Estimates, from a fitted model

compound | ML-estimated bulk modulus [GPa]
scandium zirconium fluoride Sc0.5Zr0.48F3.52 = 62
gold palladium telluride Au0.2Pd0.8Te2 = 63
Mn6Te6Pb4O23 = 48
cubic intermetallic Bi3Ru (Pm-3m, cubic) = 63
monoclinic OP (P21/c, monoclinic) = 13
intermetallic Ni0.17Pd0.83 = 190
orthorhombic mercury sulfide HgS6 (Fddd, orthorhombic) = 15
intermetallic CoBi = 110